Estimated by a model fitted to DFT

| Compound | Theory | Work of separation [J/m²] |
|---|---|---|
| I4/m Ti5Se4(110) on Pmmn Cu3Sn(021) | surrogate r²SCAN+rVV10 | 1.15 |
| TmIn3 (100) [Pm-3m]/Ca (100) [Fm-3m] interface | surrogate r²SCAN+rVV10 | 1.64 |